Surrogate-model predictions

Pm-3m HoTl(111) on Ibam Ti6Ge5(110)
functional: ML-r²SCAN+rVV10
interfacial work of separation: 2.6 J/m^2

hexagonal Hf₅Si₃(0001) on a monoclinic Ni₃Sn₄(20-1) substrate
functional: ML-r²SCAN+rVV10
interfacial work of separation: 3.42 J/m^2

cubic TiIr₃(110) on a C15 NdPt₂(110) substrate
functional: ML-r²SCAN+rVV10
interfacial work of separation: 4.57 J/m^2

hexagonal Ti₅Si₃(10-11) on a CsCl-type PrHg(110) substrate
functional: ML-r²SCAN+rVV10
interfacial work of separation: 2.31 J/m^2

bcc Li(111) on a cubic AuZn(111) substrate
functional: ML-r²SCAN+rVV10
interfacial work of separation: 2.58 J/m^2

cubic Ir(110) on a hexagonal Hf₅Si₃(0001) substrate
functional: ML-r²SCAN+rVV10
interfacial work of separation: 6.54 J/m^2

orthorhombic PtGe₂(010) on a tetragonal BaMoO₄(001) substrate
functional: ML-r²SCAN+rVV10
remark: this method failed a lab check: work of separation
interfacial work of separation: 0.47 J/m^2

cubic GaP(111)A on a rhombohedral SbI₃(0001) substrate
functional: ML-r²SCAN+rVV10
interfacial work of separation: 0.51 J/m^2